Machine-learning estimates, not calculations

rhombohedral RbSmSe$_2$(10$\bar{1}$4)/cubic ZrCoBi(110) interface by ML-predicted r²SCAN+rVV10 -> work of separation W$_{sep}$ 0.97 J/m²
tetragonal CoPt(101)/hexagonal Os(10$\bar{1}$0) interface by ML-predicted r²SCAN+rVV10 -> work of separation W$_{sep}$ 4.41 J/m²
cubic Ti$_3$InN(100)/monoclinic TaSb$_2$(20$\bar{1}$) interface by ML-predicted r²SCAN+rVV10 -> work of separation W$_{sep}$ 2.2 J/m²
rhombohedral NiS(02$\bar{2}$1)/hexagonal Ti$_2$GaC(0001) interface by ML-predicted r²SCAN+rVV10 -> work of separation W$_{sep}$ 4.42 J/m²
monoclinic TaS$_3$(10$\bar{1}$)/tetragonal ZrH$_2$(112) interface by ML-predicted r²SCAN+rVV10 -> work of separation W$_{sep}$ 2.16 J/m²
rhombohedral B$_{13}$C$_2$(0001)/orthorhombic Pd$_3$B(010) interface by ML-predicted r²SCAN+rVV10 -> work of separation W$_{sep}$ 3.54 J/m²
Pnma NiSi(011) on Pna21 ZnGeN2(100) by ML-predicted r²SCAN+rVV10 (remark: this method failed a lab check: work of separation) -> work of separation W$_{sep}$ 3.09 J/m²
P-3m1 Nd2O2S(0001) on I-42d AgGaSe2(101) by ML-predicted r²SCAN+rVV10 -> work of separation W$_{sep}$ 0.55 J/m²
Fm-3m ZrN(100) on Pm-3m Ca3SnO(100) by ML-predicted r²SCAN+rVV10 (remark: this method failed a lab check: work of separation) -> work of separation W$_{sep}$ 0.86 J/m²
orthorhombic Sr$_3$GeO(100)/orthorhombic Y$_3$TaO$_7$(100) interface by ML-predicted r²SCAN+rVV10 -> work of separation W$_{sep}$ 1.69 J/m²
Ca(001) on an InTaO$_4$($\bar{1}$11) (wolframite type) substrate by ML-predicted r²SCAN+rVV10 (remark: this method failed a lab check: a work of adhesion's change between two substrates) -> work of separation W$_{sep}$ 2.65 J/m²
tetragonal ZnGeP$_2$(110)/cubic BaF$_2$(110) interface by ML-predicted r²SCAN+rVV10 -> work of separation W$_{sep}$ 0.29 J/m²